# Output of a DFT surrogate for possibly hypothetical materials (not simulated directly)

A dilute Rh dopant in fcc palladium was studied in ML-r2SCAN, where its heat of solution from its element equals 0.22 eV. Within ML-r2SCAN, a dilute Mo dopant in fcc platinum is found to have a heat of solution from its element of -1.81 eV. Within ML-r2SCAN, a dilute Sn dopant in nickel (Im-3m) is found to have a heat of solution from its element of 0.05 eV. Within ML-r2SCAN, a dilute Cu dopant in A15 wolfram is found to have a heat of solution from its element of 1.23 eV. A dilute Nb dopant in elemental silicon (I4_1/amd) was studied in ML-r2SCAN, where its heat of solution from its element equals 0.68 eV. Within ML-r2SCAN, a dilute Ta dopant in elemental tin (I4_1/amd) is found to have a heat of solution from its element of 2.21 eV. A dilute Pd dopant in scandium (Im-3m) was studied in ML-r2SCAN, where its heat of solution from its element equals -1.41 eV. Within ML-r2SCAN, a dilute Mn dopant in bcc elemental chromium is found to have a heat of solution from its element of 0.26 eV.